Surrogate-model predictions

At the estimated DFT-HSE06 level, a Cl–Li defect pair (Cl_O–Li_i) in α-beryllium monoxide (remark: shallow levels aren't counted) shows an E(0/-2) - E_VBM of 8.95 eV.
According to surrogate DFT-HSE06, a F–Ni defect pair (F_O–Ni_i) in baddeleyite-type hafnium(IV) oxide has an E_b (F_O′ + Ni_i′′ → (F_O–Ni_i)′′′, positive means attraction) of 0.94 eV.